Machine-learning estimates for known or invented materials (not calculations)

[ML-r2SCAN meta-GGA] RaCu(CO3)2 (P321, #150): static relative permittivity = 8.4
[ML-r2SCAN meta-GGA] Sr4Zr3O10 (0 1 1) surface (Pbca, #61): ionization potential (IP) = 4.66 eV
[ML-r2SCAN meta-GGA] ZrTi13Ni3N11 (R-3c, #167), neutral nitrogen vacancy defect, N-rich limit: formation energy E_f = 3.04 eV
[ML-r2SCAN+rVV10] monolayer PdSe2 on Ti2CCl2: Wad (unrelaxed) = 0.22 J/m²
[ML-r2SCAN+U] CaMnMoP4O13 (P-1, #2): effective mass of a hole (m*h) = 18.4 m_0
[ML-r2SCAN+U] ZnCoGeO4 (P4122, #91), at a temperature of 300 K: phonon thermal conductivity of the isotopically pure crystal = 16.4 W m⁻¹ K⁻¹
[ML-r2SCAN meta-GGA] Lu(CN2)F (0 1 0) surface (Cmcm, #63): ionization potential (IP) = 6.65 eV
[ML-r2SCAN meta-GGA] Y9Mn3Co6Ir (P-4, #81): mean linear CTE at 300 K = 11.3 ppm/K
[ML-r2SCAN+rVV10] amorphous zirconium lithium yttrium oxide (Li/(Zr+Li+Y) = 0.16, Y/(Zr+Li+Y) = 0.11) (remark: a learned potential made the glass): modulus of elasticity = 129 GPa
[ML-r2SCAN+rVV10] K2Li2TiS4 (P-42m, #111): E_f = -1.58 eV/atom
[ML-r2SCAN meta-GGA] Sr3YPt8 (11-20) surface (R3m, #160): γ_surf = 1.34 J/m²
[ML-r2SCAN meta-GGA] indium(III) arsenate (InAsO4) (C2221, #20): E_f = -1.52 eV/atom
[ML-r2SCAN and r2SCAN+rVV10] Ba2Sr3MgS3O3 (P-62m): static relative permittivity = 13.3
[ML-r2SCAN meta-GGA] Ti3ZnGe3S2 (R3m): shear elastic modulus = 64 GPa
[ML-r2SCAN meta-GGA] C in the W matrix (T = 550 K): segregation free energy at grain boundaries (ΔF_seg) = -2.85 eV
[ML-r2SCAN meta-GGA] ordered Mg0.2Cd0.8O (R3, #146): effective mass of a hole (m*h) = 2.15 m_0
[ML-r2SCAN+U] MgScAlO4 (Imma, #74): effective mass of a hole (m*h) = 2.17 m_0
[ML-DFT (PBEsol)] Y3IrZn (C2/m, #12): electrical resistivity at 300 K = 116 μΩ cm
[ML-r2SCAN meta-GGA] BaLa12Sn2TcO24 (P42/mnm, #136): E_f = -3.25 eV/atom
[ML-r2SCAN meta-GGA] RhHf–a-ZrO2 interface (remark: a learned potential made the glass; this method failed a lab check): gate electrode EWF = 3.82 eV
[ML-r2SCAN, quasi-harmonic to first order] NaBa2ReO6 (I4/m, #87): r²SCAN orientation-averaged coefficient of linear thermal expansion at 300 K = 15.0 ppm/K
[ML-r2SCAN+rVV10] amorphous As64Ca36 oxynitride with 45% N (remark: a learned potential made the glass): per-atom formation energy = -1.50 eV/atom
[ML-r2SCAN meta-GGA] InSb–a-Al2O3 interface (remark: a learned potential made the glass; this method failed a lab check): gate electrode EWF = 4.17 eV
[ML-r2SCAN with HSE06's shift] amorphous HfAlSiZrON (13.4 at.% Hf, 13 at.% Al, 7.3 at.% Si, 6.9 at.% Zr, 28.5 at.% O and 30.9 at.% N) (remark: a learned potential made the glass; this method failed a lab check): predicted band gap energy by the Tauc method = 3.57 eV